Crystal & Space group & Theory & RI at 589 nm (along c) \\
\hline
Al₂NiF₆ & C2/m & ML-r²SCAN+rVV10 shifted to the HSE06 gap & 1.51 \\
BaCa₂ZnS₄ & Cmcm & ML-r²SCAN shifted to the HSE06 gap & 2.27 \\
Tm₃MgAlTe₇ & P6₃ & ML-r²SCAN+rVV10 shifted to the HSE06 gap & 3.37 \\
IrSiO3 & R-3 & ML-r²SCAN shifted to the HSE06 gap & 2.43 \\
Rb₃CsF₄ & Cmmm & ML-r²SCAN shifted to the HSE06 gap + SOC & 1.45 \\
Sr₄SiP₄ & P4₂/nmc & ML-r²SCAN shifted to the HSE06 gap & 3.22 \\
Sr₅MnAs₂O₁₁ & Cmcm & ML-r²SCAN+U shifted to the HSE06 gap & 1.95 \\
Tl4CoF6 & Cmcm & ML-r²SCAN+U shifted to the HSE06 gap & 1.98 \\